# Neural-network predictions for possibly hypothetical materials (not calculations)

ML-r²SCAN and r²SCAN+rVV10 gives monoclinic Pd(NO3)2 in P2_1/c, #14 a sub-gap reflectivity R of 0.095. ML-r²SCAN and r²SCAN+rVV10 predicts that tetragonal BiRbTe2 in I-42m, #121 has a sub-gap reflectivity R of 0.275. ML-r²SCAN gives tetragonal Sr2CSiN4 in I-4, #82 a sub-gap reflectivity R of 0.116. ML-HSE06 predicts that rhombohedral MgHfN2 in R-3m, #166 has a sub-gap reflectivity R of 0.194. ML-HSE06 gives triclinic ZnAgAlF6 in P-1, #2 a sub-gap reflectivity R of 0.0362. ML-HSE06 predicts that monoclinic FeV2S6 in C2/c, #15 has a sub-gap reflectivity R of 0.269. ML-r²SCAN+U and HSE06 predicts that orthorhombic AsNiB3O7 in Aem2, #39 has a sub-gap reflectivity R of 0.084. ML-HSE06 gives monoclinic KAsSe2 in Cc, #9 a sub-gap reflectivity R of 0.143. ML-r²SCAN and r²SCAN+rVV10 gives KLiS in P4/nmm a sub-gap reflectivity R of 0.089. ML-HSE06 gives rhombohedral RbCa(ClO2)3 in R3, #146 a sub-gap reflectivity R of 0.0469. ML-r²SCAN and r²SCAN+rVV10 predicts that CsZn8Ga8Cu7Se24 in P-3m1 has a sub-gap reflectivity R of 0.220. ML-r²SCAN gives Li2AlLuO4 in I-4 a sub-gap reflectivity R of 0.076.